Surrogate-model predictions

With surrogate r2SCAN+rVV10, we obtain for a Ga(010) coating on C54-structured TiSi$_2$(001) (remark: this method has passed no lab check, and failed one on pairs that react) a work of separation (WoS) of 2.1 J m⁻².
Calculations on a cubic MgAg(110)/hexagonal Pm(0001) stack with surrogate r2SCAN+rVV10 yield a work of interfacial separation of 2 J m⁻².
Calculations on a rhombohedral TlBiS$_2$(0001)/orthorhombic CaSO$_4$(001) stack with surrogate r2SCAN+rVV10 yield a work of interfacial separation of 0.2 J m⁻².
With surrogate r2SCAN+rVV10, we obtain for Fm-3m K2SiF6(110) on Fm-3m Mg2Ge(110) a work of interfacial separation of 0.4 J m⁻².
Calculations on a cubic ScPt$_3$(100)/α-CdP$_2$(100) stack with surrogate r2SCAN+rVV10 (remark: this method failed a lab check: work of separation) yield a work of interfacial separation of 2.1 J m⁻².
Calculations on a cubic Mo$_3$Ge(111)/fcc Cu(110) stack with surrogate r2SCAN+rVV10 yield a work of interfacial separation of 4 J m⁻².
With surrogate r2SCAN+rVV10, we obtain for a β-W(110)/tetragonal InGaSb$_2$(112) [zincblende (110)] stack (remark: this method failed a lab check: work of separation) a work of interfacial separation of 2.7 J m⁻².
With surrogate r2SCAN+rVV10, we obtain for a tetragonal Cr$_5$B$_3$(112)/orthorhombic RuB$_2$(001) stack a work of interfacial separation of 4.7 J m⁻².